# Surrogate-model predictions for possibly hypothetical materials (not calculations)

We ran ML-r2SCAN meta-GGA on Mg2Ge5N8 (C2/m, no. 12) and found that its bulk modulus is 164 GPa.
When Zr3BiN (Pm-3m) is calculated with ML-r2SCAN meta-GGA, the plasma frequency is 4.9 eV.
When Er(OH)2F (P21/m) is calculated with ML-r2SCAN and r2SCAN+rVV10, the static dielectric constant is 10.
When the ZnSeTe (93.75% Te)/In0.625Al0.375P0.375Sb0.625 heterojunction, pseudomorphic on InP(001) is calculated with ML-HSE06+SOC (remark: this method failed a lab check), the electron barrier from the first layer into the second is -0.5 eV.
When Cl on S's site in La2WS6 (I41/acd) (in the growth that favours it most) is calculated with ML-r2SCAN with HSE06 band edges (remark: further charges may be stable), the formation energy with Fermi level in mid gap is 0.2 eV.
We ran ML-r2SCAN meta-GGA on Li2CuW2O8 (P-1, no. 2) and found that its mean electron effective mass is 9 m_e.
When V_C migration in Mo4Ni2C (Fd-3m, no. 227) (path: the easiest) is calculated with ML-r2SCAN on a learned potential's paths, the migration barrier is 3.1 eV.
When Mg3In3SnSbO12 (R3) is calculated with ML-r2SCAN+U, the estimated band gap is 2.7 eV.
When CaZrSe2 (R-3m) is calculated with ML-r2SCAN meta-GGA, the estimated band gap is 0.0 eV.
When TiN(001) in contact with K2NiF4-type Sr2TiO4(001) is calculated with ML-r2SCAN+rVV10 with HSE06 band edges, the electron barrier is -0.1 eV.
When BaNa4SiTe2O11(11-22) (P312, no. 149) is calculated with ML-r2SCAN+rVV10, the ionization energy is 5.0 eV.
When In2Bi6As5Se18N3 (Cc, no. 9) is calculated with ML-r2SCAN+rVV10, the mean lattice thermal conductivity with one isotope of each element at 300 K by the Boltzmann equation in r2SCAN is 0.4 W/(m K).
We ran ML-r2SCAN+rVV10 on bilayer NbZrTe4 (remark: this method failed a lab check) and found that its work of separation is 0.37 J/m².
We ran ML-r2SCAN meta-GGA on the Ni–Mg exchange defect in SrLaMg6Ga6Ni12 (Cm, no. 8) (charge: 0) and found that its energy to exchange two nearby atoms is 1.0 eV.
We ran ML-r2SCAN meta-GGA on Li8Ir2Pb2S9O3 (C2) and found that its mean electron effective mass is 1.7 m_e.
When monolayer Bi2Te3 on Ag(100) is calculated with ML-r2SCAN+rVV10, the unrelaxed work of separation is 0.8 J/m².
When V_O^0 in Rb2ZrGe2O7 (C2/c, no. 15) (O-rich) is calculated with ML-r2SCAN meta-GGA, the formation energy is 3.7 eV.
When melt-quenched amorphous 68.1Ta2O5–31.9BaO (mol%) is calculated with ML-r2SCAN with HSE06's shift (remark: a learned potential made the glass; this method failed a lab check), the estimated Tauc gap is 4.8 eV.
We ran ML-r2SCAN meta-GGA on Ti3Cu4 on InP(110) and found that its interface energy is -0.6 J/m².
When Ba in dilute solid solution in copper (Cu) (Fm-3m, no. 225) is calculated with ML-r2SCAN meta-GGA, the heat of solution from its element is 4.3 eV.
When trigonal Ag2BaS2(0001)/rhombohedral Bi2Se3(0001) is calculated with ML-r2SCAN+rVV10 with HSE06 band edges, the valence offset (film less substrate) is 0.5 eV.
When Ba35HgO36 (P3m1, no. 156) is calculated with ML-r2SCAN meta-GGA, the formation energy is -2.7 eV/atom.
We ran ML-r2SCAN meta-GGA on a Pb3Ir gate electrode on Al2O3 (remark: a learned potential made the glass; this method failed a lab check) and found that its effective work function is 4.1 eV.
When Pd4Si(121) (I4/m, no. 87) is calculated with ML-r2SCAN meta-GGA, the work function is 4.9 eV.
We ran ML-r2SCAN meta-GGA on melt-quenched amorphous B57Si30H13 (1.946 g/cc) (remark: a learned potential made the glass) and found that its static dielectric constant is 14.
We ran ML-r2SCAN meta-GGA on Ba5Al3F19(100) (I4/m, no. 87) and found that its surface energy is 0.5 J/m2.
We ran ML-r2SCAN meta-GGA on the Tl impurity in Cu at T = 500 K and found that its free energy of segregation to grain boundaries is -0.8 eV.
We ran ML-r2SCAN, from the Fermi surface on LaTh3C4 (Pm-3m, no. 221) and found that its mean plasma frequency is 3.2 eV.
When the (10-11) surface of Ir3Se8 (R-3) is calculated with ML-RPBE, the adsorption energy of S by RPBE is -0.1 eV.
When BaMgZnGa(01-12) (R3m, no. 160) is calculated with ML-RPBE, the adsorption energy of H by RPBE is -0.3 eV.
When GeTiO4 (C222_1, no. 20) is calculated with ML-r2SCAN meta-GGA, the bulk modulus is 16 GPa.
When CaCo2O4 (P-1) is calculated with ML-HSE06 hybrid DFT, the estimated band gap is 3.2 eV.